Neural-network predictions for possibly hypothetical materials (not first-principles results)

compound & symmetry & case & method & remark & result \\
\hline
Sm3VO6 & R-3 & - & ML-r²SCAN+U and HSE06 & - & clamped-ion dielectric permittivity ε(∞) 3.91 \\
P-6m2 TaN(10-10) on Pnma MoO3(100) & - & - & ML-r²SCAN+rVV10 with HSE06 band edges & this method failed a lab check & Schottky barrier height for electrons 0.25 eV \\
Si₂CN₄(100) (Aea2) covered by YAg(110) (Pm-3m) & - & - & ML-r²SCAN+rVV10 with HSE06 band edges & this method failed a lab check & Schottky barrier height for electrons 2.44 eV \\
Rb4VO2F14 & P21 & O vacancy, in the growth that favours it most & ML-r²SCAN with HSE06 band edges & further charges may be stable & formation energy with the Fermi level at midgap 1.73 eV \\
FeInNaO₆W & #4 & paired In-on-Na and Na-on-In antisites, charge: 0 & ML-r²SCAN+U & - & ΔE for site exchange of a nearby atom pair 1.07 eV \\
CsBiMgBr6 & P312 & - & ML-r²SCAN+rVV10 & - & estimated electronic band gap 3.87 eV \\
glassy MgO–HfO₂–WO₃ (52 mol% MgO, 42 mol% HfO₂, 6 mol% WO₃) & - & - & ML-r²SCAN with HSE06's shift & a learned potential made the glass; this method failed a lab check & estimated Tauc gap energy ET 4.65 eV \\
As₆CsFrNi₈ & #10 & - & ML-r²SCAN & - & bulk elastic modulus 53 GPa \\
CoMgNi₂ & #225 & - & ML-HSE06 & - & estimated electronic band gap 0.00 eV \\
ZnₓCd₁₋ₓSe (x = 0.1875)/In₀.₅Al₀.₀₆₂₅Ga₀.₄₃₇₅Sb heterostructure on GaSb(001) & - & - & ML-HSE06+SOC & this method failed a lab check & barrier height for holes going from Zn₀.₁₈₇₅Cd₀.₈₁₂₅Se to In₀.₅Al₀.₀₆₂₅Ga₀.₄₃₇₅Sb -1.52 eV \\
GaAs/In₀.₃₁₂₅Al₀.₀₆₂₅Ga₀.₆₂₅P heterostructure on GaAs₀.₈₇₅P₀.₁₂₅(001) & - & - & ML-HSE06+SOC & this method failed a lab check & barrier height for holes going from GaAs to In₀.₃₁₂₅Al₀.₀₆₂₅Ga₀.₆₂₅P 0.49 eV \\
interface between HfPt and a-HfSiO₄, with 2 O/nm² at the interface & - & - & ML-r²SCAN & a learned potential made the glass; this method failed a lab check & effective work function of the metal on the dielectric 4.13 eV \\
Si₂N₂O(110) (Cmc2₁) covered by TaC(100) (Fm-3m), lattice match 3 & - & - & ML-r²SCAN+rVV10 with HSE06 band edges & this method failed a lab check & Schottky barrier height for electrons 3.89 eV \\
Ga₄RhY & #51 & - & ML-r²SCAN & - & plasma frequency ωp 3.31 eV \\
Si(111) covered by WB & - & - & ML-r²SCAN with HSE06 band edges & this method failed a lab check & Schottky barrier height for electrons 0.59 eV \\
ferric titanate & #63 & Cl-for-O substitution, defect formation energy minimized over growth conditions & ML-r²SCAN with HSE06 band edges & further charges may be stable & formation energy with the Fermi level at midgap 1.14 eV \\